Surrogate-model predictions

Cmcm BaPd(010) on Fddd RuGa2(010)
functional: surrogate r2SCAN+rVV10
remark: this method failed a lab check: work of separation
ideal work of separation (W$_{sep}$): 1.7 J/m^2

film of orthorhombic TiSi(001) on hexagonal ZnS(0001)A
functional: surrogate r2SCAN+rVV10
remark: this method failed a lab check: work of separation
ideal work of separation (W$_{sep}$): 1.5 J/m^2

film of scheelite-type CaZnF$_{4}$(001) on monoclinic BiVO$_{4}$(010)
functional: surrogate r2SCAN+rVV10
ideal work of separation (W$_{sep}$): 1.3 J/m^2

film of trigonal TiTe$_{2}$(0001) on rhombohedral Fe$_{2}$O$_{3}$(0001)
functional: surrogate r2SCAN+rVV10
remark: this method failed a lab check: work of separation
ideal work of separation (W$_{sep}$): 0.5 J/m^2

film of fluorite ThO$_{2}$(111) on rhombohedral InSe(0001)
functional: surrogate r2SCAN+rVV10
ideal work of separation (W$_{sep}$): 0.5 J/m^2

film of cubic ScPd$_{3}$(100) on tetragonal Nb$_{5}$Se$_{4}$(110)
functional: surrogate r2SCAN+rVV10
ideal work of separation (W$_{sep}$): 1.9 J/m^2

film of tetragonal Nb$_{5}$Te$_{4}$(100) on cubic FeNi$_{3}$(100)
functional: surrogate r2SCAN+rVV10
ideal work of separation (W$_{sep}$): 1.4 J/m^2

film of α-V$_{2}$C(010) on TaN(11$\bar{2}$0) [P$\bar{6}$m2]
functional: surrogate r2SCAN+rVV10
ideal work of separation (W$_{sep}$): 5.2 J/m^2

La(111) in contact with ZrO$_{2}$(100) (polar orthorhombic hafnia structure)
functional: surrogate r2SCAN+rVV10
remark: this method failed a lab check: a work of adhesion's change between two substrates
separation work: 1.8 J/m^2

Re(0001) in contact with LaAlO$_{3}$(10$\bar{1}$0) (rhombohedral perovskite type)
functional: surrogate r2SCAN+rVV10
remark: this method failed a lab check: a work of adhesion's change between two substrates
separation work: 1.2 J/m^2

film of hexagonal TaB$_{2}$(10$\bar{1}$1) on SnSe(100) [Pnma]
functional: surrogate r2SCAN+rVV10
remark: this method failed a lab check: work of separation
ideal work of separation (W$_{sep}$): 0.8 J/m^2

R-3m KLaTe2(10-14) on Pn-3m Ag2O(100)
functional: surrogate r2SCAN+rVV10
ideal work of separation (W$_{sep}$): 1.7 J/m^2

film of β-Ta$_{2}$N(10$\bar{1}$0) on hexagonal SrAg$_{5}$(11$\bar{2}$1)
functional: surrogate r2SCAN+rVV10
ideal work of separation (W$_{sep}$): 2.5 J/m^2

film of cubic LiZn(110) on monoclinic Nb$_{2}$Se$_{3}$(10$\bar{1}$)
functional: surrogate r2SCAN+rVV10
ideal work of separation (W$_{sep}$): 1.1 J/m^2

P213 ZrOS(110) on P-4m2 AlGaAs2(112) [zincblende (110)]
functional: surrogate r2SCAN+rVV10
ideal work of separation (W$_{sep}$): 1.4 J/m^2

film of hexagonal Hf$_{3}$Al$_{3}$C$_{5}$(0001) on hexagonal NbN(10$\bar{1}$0)
functional: surrogate r2SCAN+rVV10
ideal work of separation (W$_{sep}$): 3.5 J/m^2

film of cubic YSe(100) on cubic Rb$_{2}$O(100)
functional: surrogate r2SCAN+rVV10
remark: this method failed a lab check: work of separation
ideal work of separation (W$_{sep}$): 0.2 J/m^2

P4/mmm TiAl(110) on Pmmn Cu3Al(021)
functional: surrogate r2SCAN+rVV10
ideal work of separation (W$_{sep}$): 3.1 J/m^2

film of trigonal Ti$_{2}$O(0001) on tetragonal Nb$_{3}$Si(110)
functional: surrogate r2SCAN+rVV10
ideal work of separation (W$_{sep}$): 4.6 J/m^2

Fm-3m BaO(100) on P21/c ZnAs2(100)
functional: surrogate r2SCAN+rVV10
ideal work of separation (W$_{sep}$): 0.8 J/m^2

film of CsCl-type TbZn(100) on cubic FeNi$_{3}$(111)
functional: surrogate r2SCAN+rVV10
ideal work of separation (W$_{sep}$): 3.8 J/m^2

film of tetragonal TiSb$_{2}$(110) on SiO$_{2}$(101) [P4$_{1}$2$_{1}$2]
functional: surrogate r2SCAN+rVV10
remark: this method failed a lab check: work of separation
ideal work of separation (W$_{sep}$): 2.1 J/m^2

film of L12 Ni$_{3}$Si(100) on WC-type MoP(10$\bar{1}$0)
functional: surrogate r2SCAN+rVV10
ideal work of separation (W$_{sep}$): 4.8 J/m^2

Pnma TiB(210) on Pmn21 WTe2(001)
functional: surrogate r2SCAN+rVV10
ideal work of separation (W$_{sep}$): 1.1 J/m^2

P213 PtAl(100) on P42/mcm AgTaF6(001)
functional: surrogate r2SCAN+rVV10
remark: this method failed a lab check: work of separation
ideal work of separation (W$_{sep}$): 1.2 J/m^2

film of α-Ti$_{3}$SiC$_{2}$(0001) on hexagonal WC(10$\bar{1}$1)
functional: surrogate r2SCAN+rVV10
ideal work of separation (W$_{sep}$): 5 J/m^2

film of hexagonal Hf$_{3}$Al$_{3}$C$_{5}$(0001) on orthorhombic NiGe(001)
functional: surrogate r2SCAN+rVV10
ideal work of separation (W$_{sep}$): 2.6 J/m^2

film of rhombohedral Ni$_{3}$C(01$\bar{1}$2) on orthorhombic YAlO$_{3}$(110)
functional: surrogate r2SCAN+rVV10
remark: this method failed a lab check: work of separation
ideal work of separation (W$_{sep}$): 1.8 J/m^2

film of antiperovskite Ti$_{3}$InN(100) on cubic BaO(100)
functional: surrogate r2SCAN+rVV10
remark: this method failed a lab check: work of separation
ideal work of separation (W$_{sep}$): 1.5 J/m^2

Pm-3n Nb3Au(100) on P63/mmc Ti2GaN(0001)
functional: surrogate r2SCAN+rVV10
ideal work of separation (W$_{sep}$): 4.7 J/m^2

Co(0001) in contact with Ca-ended CaSnO$_{3}$(010) (orthorhombic perovskite type)
functional: surrogate r2SCAN+rVV10
remark: this method failed a lab check: a work of adhesion's change between two substrates
separation work: 1.2 J/m^2

Im-3m W(110) on Ima2 Ca2Ga2O5(110)
functional: surrogate r2SCAN+rVV10
remark: this method failed a lab check: work of separation
ideal work of separation (W$_{sep}$): 1.4 J/m^2